## Zr(0001) on BeAl2O4(101) (olivine structure)
ML-r2SCAN+rVV10 results
remark: this method failed a lab check
interface separation energy: 2.20 J m-2

## BaIrO4 (P-1), F on the O site
ML-r2SCAN with HSE06 band edges results
remark: further charges may be stable
donor level (0/+) above E_v: 1.13 eV

## Pd2Ni3Si3 (Pnma)
ML-DFT-r2SCAN results
estimated band gap E_g: 0.00 eV

## amorphous Ge22Sb13As65
an ML model of a learned potential results
mass density: 4.96 g cm⁻³

## LaNbInBiO7 (P21)
ML-r2SCAN+rVV10 results
estimated band gap E_g: 3.45 eV

## TaC on AlSb(001)
ML-DFT-r2SCAN results
interface energy: 1.60 J m-2

## non-crystalline (MgO)0.56(TiO2)0.44
ML-DFT-r2SCAN results
remark: a learned potential made the glass
static dielectric constant ε_0: 18.2

## SrRu2O4 (I41md), (100) surface
ML-DFT-r2SCAN results
γ_surf: 1.05 J m-2